Learned estimates of DFT results for materials that may not exist.

orthorhombic Cs₂LaF₅ in Pnma, calculated at 300 K / ML-r2SCAN meta-GGA / κ_lat without phonon-isotope scattering 0.83 W/(m·K)
tetragonal Cd₆FeSb₄I₃ in I-4m2 / ML-r²SCAN+rVV10 / isotope-pure κph at T = 300 K, averaged over directions (BTE, r2SCAN) 0.78 W/(m·K)
RbWSbO6 in Ima2, temperature: 300 / ML-r2SCAN meta-GGA / isotope-pure κph at T = 300 K, averaged over directions (BTE, r2SCAN) 2.18 W/(m·K)
trigonal K₁₂In₃BiTe₁₂ in P-3 / ML-r2SCAN meta-GGA / isotope-pure κph at T = 300 K, averaged over directions (BTE, r2SCAN) 0.35 W/(m·K)
orthorhombic Li₃AlIn₂Se₅S₃ in Pnma, calculated at 300 K / ML-r2SCAN meta-GGA / κ_lat without phonon-isotope scattering 1.30 W/(m·K)
ZnSnTeO6 in P321, at 300 K / ML-r2SCAN meta-GGA / κ_lat without phonon-isotope scattering 5.7 W/(m·K)
orthorhombic Tl₂ZnSnO₆ in Ibca, calculated at 300 K / ML-r2SCAN meta-GGA / κ_lat without phonon-isotope scattering 2.83 W/(m·K)
orthorhombic ScNbO₄ in Pmm2, calculated at 300 K / ML-r²SCAN+U / κ_lat without phonon-isotope scattering 8.7 W/(m·K)
orthorhombic Sr₄YTa₂AlO₁₂ in P2₁2₁2₁ / ML-r2SCAN meta-GGA / isotope-pure κph at T = 300 K, averaged over directions (BTE, r2SCAN) 2.27 W/(m·K)
rhombohedral Sr₃UO₆ in R-3, calculated at 300 K / ML-r2SCAN meta-GGA / κ_lat without phonon-isotope scattering 5.8 W/(m·K)
rhombohedral YCuO₂ in R-3m, calculated at 300 K / ML-r2SCAN meta-GGA / κ_lat without phonon-isotope scattering 21.7 W/(m·K)
monoclinic GeTeS in P2₁/c / ML-r²SCAN+D4 / isotope-pure κph at T = 300 K, averaged over directions (BTE, r2SCAN) 1.42 W/(m·K)